Machine-learning estimates, not calculations

Formula & Space group & Case & Functional & Result \\
\hline
zinc-blende BAs & - & Si on B's site next to interstitial Fe & surrogate HSE06 & equilibrium binding energy at mid-gap 0.04 eV \\
Si-I & - & Ag_Si substitutional defect in the first coordination shell of Ni at an interstitial site & estimated HSE06 & energy gain upon Ag_Si(+1) + Ni_i(0) → Ag_Si–Ni_i(+1) 0.84 eV \\
diamond & - & nearest-neighbor pair of Sb substituting for C and S substituting for C & surrogate HSE06 & complex binding energy for total charge +1 0.3 eV \\
tetragonal SrTiO3 & - & S on O's site next to Sc on Ti's site & surrogate HSE06 & energy released by the reaction S_O(0) + Sc_Ti(-1) → S_O–Sc_Ti(-1) -0.17 eV \\
4H-SiC & - & Cr_C-Cr_i pair & ML-HSE06 & binding energy (attraction positive) for Cr_C(+1) + Cr_i(+1) → Cr_C–Cr_i(+2) 0.79 eV \\
β-Si3N4 & - & Ag substituting for Si next to B on the Si site & estimated HSE06 & stabilization energy of the pair in Ag_Si(0) + B_Si(0) → Ag_Si–B_Si(0) 0.99 eV \\
α-SnO & P4/nmm & one Mn atom in an interstitial position directly beside Si on the Sn sublattice & surrogate HSE06 & binding energy of the neutral pair 0.5 eV \\
α-Al2O3 & - & nearest-neighbor pair of Ti at an Al site and Sn in place of one Al atom & ML-HSE06 & pair binding energy (Sn_Al(+1) + Ti_Al(+1) → Sn_Al–Ti_Al(+2)) -0.4 eV \\
cuprite Cu2O & - & complex of a single Be atom replacing Cu and a single C atom replacing O at nearest-neighbour separation & ML-estimated HSE06 & energy gain upon Be_Cu(+1) + C_O(-1) → Be_Cu–C_O(0) 1.27 eV \\
InGaZnO4 & P2/m & Sb on In's site next to Sr on Zn's site, an ordered alloy & surrogate HSE06 & binding energy (positive if they attract) (between neutral defects) 0.06 eV \\
Hf0.5Zr0.5O2 in hafnia's polar orthorhombic form, with Hf and Zr in alternate (001) planes & - & nearest-neighbor pair of interstitial Li and Ca replacing a Zr atom & surrogate HSE06 & binding energy in the neutral charge state 4.3 eV \\
hafnon (HfSiO4) & - & La_Hf-C_i pair & ML-predicted HSE06 & neutral binding energy 3.82 eV \\
zinc-blende indium phosphide & F-43m, cubic & Si incorporated on the In sublattice next to interstitial vanadium & surrogate DFT-HSE06 & E$_{b}$ (energy cost of separating the pair) for Si$_{\mathrm{In}}$ (q = +1) + vanadium$_{\mathrm{i}}$ (q = 0) + e⁻ ⇌ (Si$_{\mathrm{In}}$-vanadium$_{\mathrm{i}}$) (q = 0) 0.35 eV \\
BN & F-43m & Zn at a site normally held by B and one Na atom in an interstitial position side by side & ML-estimated HSE06 & neutral complex dissociation energy 5.96 eV \\
rutile GeO2 & P42/mnm & H_i-Li_i pair & ML-predicted HSE06 & binding energy (positive if they attract) (Fermi level at mid-gap) -0.21 eV \\
sphalerite ZnTe & - & Nb replacing a Zn atom next to a W_Zn substitution & ML-estimated HSE06 & association energy for Nb_Zn(+1) + W_Zn(0) → Nb_Zn–W_Zn(+1) 0.21 eV \\
β-Ga2O3 & - & Ca_Ga-F_i complex & ML-HSE06 & complex binding energy for total charge +1 1.03 eV \\
monoclinic HfO2 & - & Sc on Hf's site next to interstitial N & ML-estimated HSE06 & binding energy (positive if they attract) (Sc_Hf(-1) + N_i(+1) → Sc_Hf–N_i(0)) 0.62 eV \\
SiGe, ordered as zinc blende (the real alloy is random) & - & one Nb atom in place of a host Si atom adjacent to substitutional O on the Si site & ML-predicted HSE06 & charge-neutral pair binding energy 0.65 eV \\
monoclinic ZrO2 & P21/c & interstitial Ni atom paired with the Nb_Zr substitutional defect at nearest-neighbour distance & ML-predicted HSE06 & binding energy of the complex formed via Nb_Zr(+1) + Ni_i(+3) → Nb_Zr–Ni_i(+4) -0.46 eV \\
zinc-blende GaAs & - & nearest-neighbor pair of a Li interstitial and the As vacancy & surrogate HSE06 & binding energy of the neutral pair 1.51 eV \\
cubic Sc2O3 & Ia-3 & tungsten atom occupying a scandium site beside a scandium atom occupying an oxygen site & ML-predicted HSE06 & binding energy for all-neutral constituents 2.84 eV \\
rock-salt MgO & - & C replacing a Mg atom next to La substituting for Mg & surrogate HSE06 & energy lowering upon pairing, C_Mg(-3) + La_Mg(+1) → C_Mg–La_Mg(-2) 2.16 eV \\
wurtzite GaN & P63mc & nearest-neighbour pair of one F atom in an interstitial position and a single C interstitial & ML-predicted HSE06 & binding energy (positive if they attract) (C_i(+2) + F_i(0) → C_i–F_i(+2)) 1.81 eV \\
rutile TiO2 & - & substitutional Sr on the Ti site in the first coordination shell of one Sr atom in place of a host Ti atom & ML-estimated HSE06 & energy gain upon Sr_Ti(0) + Sr_Ti(0) → Sr_Ti–Sr_Ti(0) 0.75 eV \\
w-AlN & - & Mn at an Al site paired with S on the N site & surrogate HSE06 & energy lowering upon pairing, Mn_Al(-1) + S_N(+1) → Mn_Al–S_N(0) 1.03 eV \\
bixbyite In2O3 & Ia-3 & substitutional Hf on the In site directly beside an interstitial C atom & surrogate HSE06 & binding energy (positive if they attract) (Hf_In(+1) + C_i(+4) → Hf_In–C_i(+5)) -1.45 eV \\
alpha-Ge & - & Zn_Ge-O_i complex & ML-HSE06 & binding energy in the neutral charge state 0.21 eV \\
2H-MoS2 & - & I on S's site next to Mg on Mo's site & ML-HSE06 & binding energy (positive if they attract) (I_S(+1) + Mg_Mo(-3) → I_S–Mg_Mo(-2)) 1.62 eV \\
2H-WS2 & P63/mmc & Al on W's site next to Be on W's site & ML-HSE06 & binding energy of the pair in charge state -3 -0.31 eV \\
zinc-blende GaP & - & La occupying one Ga site adjacent to a vacancy left by a missing P atom & ML-predicted HSE06 & pair binding energy at total charge -2 1.33 eV \\
hexagonal La2O3 & P-3m1 & Ca_La substitution next to Fe substituting for La & ML-HSE06 & binding energy of the complex formed via Ca_La(+1) + Fe_La(+1) → Ca_La–Fe_La(+2) 0.54 eV \\